1. CoAl(110)–Mg-ended KMgF3(001) interface: ML-r2SCAN+rVV10 (remark: this method failed a lab check) W_sep 0.46 J/m^2
2. Ag2BiRhCl4F4 [P21/c, monoclinic]: ML-DFT (r2SCAN) (remark: without LO-TO splitting) top zone-centre optical mode 461 cm-1